Formula & Method & Interfacial energy σ [J m⁻²] \\
\hline
interface between Pd3P and Ge(001) & ML-r²SCAN & 0.4 \\
ScGa on c-BN(001) & ML-r²SCAN & 2.1 \\
interface between Be5Au and GaN(000-1) & ML-r²SCAN & -0.5 \\
interface between Gd3Si5 and O-terminated diamond(001) & ML-r²SCAN & -3.4 \\
interface between HfMo2 and CdZnTe2(001) & ML-r²SCAN & 0.8 \\
interface between Fe2B and ZnS(110) & ML-r²SCAN & 2.6 \\
interface between NbIr3 and GaSb(110) & ML-r²SCAN & 1.1 \\
TaSi2 on Ge(110) & ML-r²SCAN & 1.5 \\
interface between PtGa2 and ZnO(0001) & ML-r²SCAN & 1.0 \\
interface between Nb5Si3 and Ga2AsSb(110) & ML-r²SCAN & 1.2 \\
interface between Pd2B and AlAs(001) & ML-r²SCAN & 0.6 \\
interface between ZrGa and ZnO(10-10) & ML-r²SCAN & -1.5 \\